Estimated by a model fitted to DFT

ScB2(10-11) [P6/mmm]/Ir(110) [Fm-3m] interface
functional: estimated r²SCAN+rVV10
work per unit area to separate the interface into two free surfaces: 4.79 J m-2

R-3c IrF3(10-14) on Pnma ScAlO3(100)
functional: estimated r²SCAN+rVV10
work per unit area to separate the interface into two free surfaces: 2.97 J m-2

Mg(10-10) [P6_3/mmc]/ZnS(100) [F-43m] interface
functional: estimated r²SCAN+rVV10
remark: this method failed a lab check: work of separation
work per unit area to separate the interface into two free surfaces: 1.14 J m-2

LaGa2(0001) [P6/mmm]/Cu2GeTe3(121) [Imm2] interface
functional: estimated r²SCAN+rVV10
work per unit area to separate the interface into two free surfaces: 2.25 J m-2

Fm-3m HfN(100) on Fm-3m ThN(111)
functional: estimated r²SCAN+rVV10
work per unit area to separate the interface into two free surfaces: 2.69 J m-2

MoN(10-11) [P6_3mc]/Fe(100) [Im-3m] interface
functional: estimated r²SCAN+rVV10
work per unit area to separate the interface into two free surfaces: 3.81 J m-2

Imm2 Cu2SnTe3(010) on P63/mmc BaAgSb(10-10)
functional: estimated r²SCAN+rVV10
remark: this method failed a lab check: work of separation
work per unit area to separate the interface into two free surfaces: 0.87 J m-2

ZrSi2(010) [Cmcm]/TlF(100) [Pbcm] interface
functional: estimated r²SCAN+rVV10
remark: this method failed a lab check: work of separation
work per unit area to separate the interface into two free surfaces: 1.44 J m-2